Task: estimate the ML-r2SCAN+rVV10 with HSE06 band edges result for the ZnFe2O4 (100)/Ca3VN3 (100) interface.
Answer: valence band offset Ev(film) − Ev(substrate) -1.6 eV